Surrogate-model predictions

{"compound": "baddeleyite (ZrO2)", "system": "Li(Zr)–Ba(Zr)", "method": "estimated HSE06", "remark": "shallow levels aren't counted", "(0/-) acceptor level above the valence band [eV]": 1}